formula  symmetry  method  formation energy with SOC [eV/atom]
orthorhombic HfZr2FeRh2Ga3  Amm2  ML-r2SCAN  -0.70